Estimates for ideal, clean interfaces

compound & theory & remark & work of separation [J/m²] \\
\hline
hexagonal MgB2(10-11)/tetragonal CoGa3(111) interface & estimated r2SCAN+rVV10 & - & 1.95 \\
fcc Cu(110)/monoclinic NbTe2(10-1) interface & estimated r2SCAN+rVV10 & - & 1.05 \\
TiAl(101) on ZrN(001) (rock salt structure) & estimated r2SCAN+rVV10 & this method has passed no lab check, and failed one on pairs that react & 2.29 \\
rutile IrO2(110)/cubic TiIr3(100) interface & estimated r2SCAN+rVV10 & - & 4.1 \\
fcc Pt(100)/orthorhombic SiSe2(110) interface & estimated r2SCAN+rVV10 & this method failed a lab check: work of separation & 1.17 \\
fluorite-type DyH2(111)/tetragonal SrS2(001) interface & estimated r2SCAN+rVV10 & this method failed a lab check: work of separation & 1.77 \\
P4/nmm CuMnAs(100) on P-3m1 Ag2BaS2(0001) & estimated r2SCAN+rVV10 & this method failed a lab check: work of separation & 1.22 \\
orthorhombic Pd7Se4(010)/MAX-phase Ti2GaN(0001) interface & estimated r2SCAN+rVV10 & - & 4.18 \\
C15 PrMg2(110)/cubic TiRu(110) interface & estimated r2SCAN+rVV10 & - & 2.97 \\
half-Heusler VFeSb(110)/cubic K2PtCl6(110) interface & estimated r2SCAN+rVV10 & - & 1.5 \\
La(001) on TiO2(110) (brookite structure) & estimated r2SCAN+rVV10 & this method failed a lab check: a work of adhesion's change between two substrates & 2.22 \\
Pm-3m CoAl(110) on P-4m2 InGaP2(112) [zincblende (110)] & estimated r2SCAN+rVV10 & this method failed a lab check: work of separation & 2.09 \\
hexagonal AuSn(10-10)/hexagonal Nd(0001) interface & estimated r2SCAN+rVV10 & - & 2.41 \\
I41/amd Sn(100) on F-43m TiPtGe(110) & estimated r2SCAN+rVV10 & this method failed a lab check: work of separation & 2.03 \\
cubic LuMg(111)/cubic CoGa(111) interface & estimated r2SCAN+rVV10 & - & 3.86 \\
F-43m CdSe(111)A on R-3c Cr2O3(0001) & estimated r2SCAN+rVV10 & - & 0.79 \\